Surrogate-model predictions

1. orthorhombic Cr₃C₂(001)/hexagonal PbI₂(0001): surrogate r²SCAN+rVV10 (remark: this method failed a lab check: work of separation) W_sep 0.83 J/m^2
2. pyrite CuS₂(100)/cubic CrN(100): surrogate r²SCAN+rVV10 (remark: this method failed a lab check: work of separation) W_sep 0.95 J/m^2
3. Pnma NiGe(011) on Pmc21 AlInN2(110) [wurtzite (10-10)]: surrogate r²SCAN+rVV10 (remark: this method failed a lab check: work of separation) W_sep 2.31 J/m^2
4. orthorhombic Ir₂Si(001)/trigonal Ta₂C(10-10): surrogate r²SCAN+rVV10 W_sep 5.48 J/m^2
5. cubic LaMg₂(111)/hexagonal LaCu₂(0001): surrogate r²SCAN+rVV10 W_sep 2.43 J/m^2
6. hexagonal YSi₂(10-11)/cubic Ir(110): surrogate r²SCAN+rVV10 W_sep 4.69 J/m^2
7. orthorhombic FeAl₆(100)/half-Heusler TaRuSb(110): surrogate r²SCAN+rVV10 (remark: this method failed a lab check: work of separation) W_sep 2.97 J/m^2
8. cubic CoAl(110)/cubic BaMoO₃(100): surrogate r²SCAN+rVV10 W_sep 2.53 J/m^2
9. α-BaCu₂Se₂(001)/rhombohedral RbHoO₂(10-14): surrogate r²SCAN+rVV10 W_sep 0.94 J/m^2
10. R-3m Bi4Se3(0001) on P63/mmc MoSe2(0001): surrogate r²SCAN+rVV10 (remark: this method failed a lab check: work of separation) W_sep 0.33 J/m^2
11. D03-ordered Fe₃Al(111)/rhombohedral Sb₂Te₂Se(0001): surrogate r²SCAN+rVV10 (remark: this method failed a lab check: work of separation) W_sep 1.6 J/m^2
12. P6/mmm SrAg5(0001) on P63/mmc Zr(10-11): surrogate r²SCAN+rVV10 W_sep 2.65 J/m^2
13. monoclinic HfO₂(11-1)/tetragonal Na₂HgO₂(001): surrogate r²SCAN+rVV10 W_sep 0.74 J/m^2
14. hexagonal Mg(0001)/tetragonal BaHfN₂(001): surrogate r²SCAN+rVV10 (remark: this method failed a lab check: work of separation) W_sep 0.53 J/m^2
15. hexagonal CrSb(10-10)/tetragonal Ta₃B₂(111): surrogate r²SCAN+rVV10 W_sep 3.35 J/m^2
16. corundum-type Al₂O₃(11−20) with a Ti(0001) overlayer: surrogate r²SCAN+rVV10 (remark: this method failed a lab check: a work of adhesion's change between two substrates) W_sep 2.73 J/m^2
17. hexagonal Mo₂GaC(10-12)/tetragonal NbP(103): surrogate r²SCAN+rVV10 W_sep 2.62 J/m^2
18. P6/mmm LaCu2(0001) on P-421m BaSe3(101): surrogate r²SCAN+rVV10 (remark: this method failed a lab check: work of separation) W_sep 3.32 J/m^2
19. MoB(110) with a Pb(001) overlayer: surrogate r²SCAN+rVV10 (remark: this method has passed no lab check, and failed one on pairs that react) W_sep 1.63 J/m^2
20. cubic Laves phase PrMg₂(100)/cubic TiW(100) [bcc (100)]: surrogate r²SCAN+rVV10 W_sep 2.72 J/m^2
21. hexagonal SrPd₅(0001)/hexagonal ZrB₂(10-11): surrogate r²SCAN+rVV10 W_sep 4.05 J/m^2
22. hexagonal Sr(10-10)/monoclinic Cu₆Sn₅(001): surrogate r²SCAN+rVV10 W_sep 1.78 J/m^2
23. Fm-3m TiN(100) on Fm-3m Ir2P(100): surrogate r²SCAN+rVV10 W_sep 3.04 J/m^2
24. vacancy-ordered double perovskite Cs₂ZrCl₆(110)/monoclinic Cu₂GeS₃(010): surrogate r²SCAN+rVV10 W_sep 0.27 J/m^2
25. tetragonal Cu₂ZnSiTe₄(110)/stannite-type Cu₂CdGeTe₄(110): surrogate r²SCAN+rVV10 W_sep 1.22 J/m^2
26. P-6m2 MoP(10-10) on Fm-3m Ca(110): surrogate r²SCAN+rVV10 W_sep 2.83 J/m^2
27. face-centered cubic Pb(100)/rhombohedral AlF₃(01-12): surrogate r²SCAN+rVV10 (remark: this method failed a lab check: work of separation) W_sep 0.25 J/m^2
28. cubic AlAs(100)/tetragonal Ba₂HfS₄(001): surrogate r²SCAN+rVV10 W_sep 0.82 J/m^2
29. LaScO₃(001) with a Be(0001) overlayer: surrogate r²SCAN+rVV10 (remark: this method failed a lab check: a work of adhesion's change between two substrates) W_sep 1.33 J/m^2
30. cubic HfRu(110)/cubic LuRh₂(111): surrogate r²SCAN+rVV10 W_sep 4.46 J/m^2
31. Mn5Si3-type Y₅Si₃(10-10)/hexagonal Be(10-10): surrogate r²SCAN+rVV10 W_sep 2.84 J/m^2
32. CrSi2-type NbGe₂(0001)/L12 ThRh₃(111): surrogate r²SCAN+rVV10 W_sep 3.81 J/m^2